Surrogate-model predictions

LiGa(110) [Fd-3m] on a Hf5Te4(100) [I4/m] substrate; ML-predicted r2SCAN+rVV10; W_sep 0.7 J m⁻²
Ga2O3(100) [C2/m] on a Ba2ZnO3(001) [C2/c] substrate; ML-predicted r2SCAN+rVV10; W_sep 1.2 J m⁻²
ThN(100) [Fm-3m] on a MnPd(001) [P4/mmm] substrate; ML-predicted r2SCAN+rVV10; W_sep 2.5 J m⁻²
Au(100) [Fm-3m] on a HfH2(101) [I4/mmm] substrate; ML-predicted r2SCAN+rVV10; W_sep 2.9 J m⁻²
PtTe(0001) [R-3m] on a Ta3N5(001) [Cmcm] substrate; ML-predicted r2SCAN+rVV10 (remark: this method failed a lab check: work of separation); W_sep 0.8 J m⁻²
RbGeI3(100) [Pm-3m] on a Ba2ZrO4(001) [I4/mmm] substrate; ML-predicted r2SCAN+rVV10; W_sep 0.5 J m⁻²
TbMg(100) [Pm-3m] on a GaN(11-20) [P63mc] substrate; ML-predicted r2SCAN+rVV10 (remark: this method failed a lab check: work of separation); W_sep 3.4 J m⁻²
NbAs2(001) [C2/m] on a GdAlO3(110) [Pnma] substrate; ML-predicted r2SCAN+rVV10 (remark: this method failed a lab check: work of separation); W_sep 1.7 J m⁻²
Ca5P3O12F(0001) [P63/m] on a PbBr2(001) [Pnma] substrate; ML-predicted r2SCAN+rVV10; W_sep 0.4 J m⁻²
W(111) [Im-3m] on a Rh(100) [Fm-3m] substrate; ML-predicted r2SCAN+rVV10; W_sep 5.5 J m⁻²
Al(111) on top of Ga-ended Ti2GaC(0001); ML-predicted r2SCAN+rVV10 (remark: this method has passed no lab check, and failed one on pairs that react); W_sep 2.1 J m⁻²
Mo5Ge3(110) [I4/mcm] on a TiSi2(111) [Fddd] substrate; ML-predicted r2SCAN+rVV10; W_sep 3.7 J m⁻²
Ti3Al(0001) [P63/mmc] on a SrMg2N2(0001) [P-3m1] substrate; ML-predicted r2SCAN+rVV10 (remark: this method failed a lab check: work of separation); W_sep 2 J m⁻²
Rh(111) on BaO-ended BaSnO3(001) (cubic perovskite structure); ML-predicted r2SCAN+rVV10 (remark: this method failed a lab check: a work of adhesion's change between two substrates); W_sep 0.9 J m⁻²
Zr2InN(0001) [P63/mmc] on a BaSnO3(110) [Pm-3m] substrate; ML-predicted r2SCAN+rVV10 (remark: this method failed a lab check: work of separation); W_sep 4 J m⁻²
Pnma Nb2C(011) on Im-3m Nb(110); ML-predicted r2SCAN+rVV10; W_sep 3.6 J m⁻²
HoTe(100) [Fm-3m] on an YSi2(001) [I41/amd] substrate; ML-predicted r2SCAN+rVV10; W_sep 1.2 J m⁻²
WB2(10-12) [P63/mmc] on a MoB2(10-14) [R-3m] substrate; ML-predicted r2SCAN+rVV10; W_sep 4.7 J m⁻²
Os(0001) [P63/mmc] on a MgPdF6(11-20) [R-3] substrate; ML-predicted r2SCAN+rVV10 (remark: this method failed a lab check: work of separation); W_sep 2.8 J m⁻²
MgAl2O4(110) [Fd-3m] on a Li2Se(110) [Fm-3m] substrate; ML-predicted r2SCAN+rVV10; W_sep 1.2 J m⁻²
TaNi3(001) [Pmmn] on a La3TaO7(110) [Cmcm] substrate; ML-predicted r2SCAN+rVV10 (remark: this method failed a lab check: work of separation); W_sep 1.4 J m⁻²
Pnma NiSi(001) on I41md NbAs(103); ML-predicted r2SCAN+rVV10; W_sep 2.5 J m⁻²
CaZnF4(101) [I41/a] on a FeAs2(001) [Pnnm] substrate; ML-predicted r2SCAN+rVV10; W_sep 0.9 J m⁻²
PrCd(111) [Pm-3m] on a RbCl(110) [Fm-3m] substrate; ML-predicted r2SCAN+rVV10 (remark: this method failed a lab check: work of separation); W_sep 0.5 J m⁻²
Ir(110) [Fm-3m] on a LiGa(100) [Fd-3m] substrate; ML-predicted r2SCAN+rVV10; W_sep 3.9 J m⁻²
Ta(100) [Im-3m] on a CdSnP2(110) [I-42d] substrate; ML-predicted r2SCAN+rVV10 (remark: this method failed a lab check: work of separation); W_sep 3.5 J m⁻²
TaN(100) [Fm-3m] on a LaMg3(111) [Fm-3m] substrate; ML-predicted r2SCAN+rVV10; W_sep 2.1 J m⁻²
Co2FeAl(100) [Fm-3m] on a TaC(100) [Fm-3m] substrate; ML-predicted r2SCAN+rVV10; W_sep 3.1 J m⁻²
NdZn(110) [Pm-3m] on an AlSb(110) [F-43m] substrate; ML-predicted r2SCAN+rVV10 (remark: this method failed a lab check: work of separation); W_sep 1.7 J m⁻²
Pd(111) on top of Ta-ended Ta2AlC(0001); ML-predicted r2SCAN+rVV10 (remark: this method has passed no lab check, and failed one on pairs that react); W_sep 5.4 J m⁻²
Ta2Si(112) [I4/mcm] on a Ti3O(0001) [P-31c] substrate; ML-predicted r2SCAN+rVV10; W_sep 4.8 J m⁻²
Nb3Sn(110) [Pm-3n] on a Cu3Sn(100) [Pmmn] substrate; ML-predicted r2SCAN+rVV10; W_sep 3.7 J m⁻²